Estimates from a network trained on simulations for known or invented materials (not calculations).

## AuIn2(111)–ML PtS2 interface
ML-r²SCAN+rVV10 results
unrelaxed W_sep: 0.61 J m⁻²